Compound	Space group	Method	Remark	Result
monolayer phosphorene on Td-WTe2	-	ML-r2SCAN+rVV10 with HSE06 band edges	this method failed a lab check	Schottky barrier height for electrons 0.88 eV
MoCrCo12	#174	ML-HSE06	-	estimated band-gap energy 0.00 eV
interface between amorphous Al0.9Lu0.1O1.5 and Si	-	ML-r2SCAN with hybrid band edges	a learned potential made the glass; this method failed a lab check	conduction band offset (barrier for electrons) 1.58 eV
CdPb on top of amorphous ZrO2, interfacial oxygen 4.5 nm⁻²	-	ML-r²SCAN	a learned potential made the glass; this method failed a lab check	effective metal work function 4.62 eV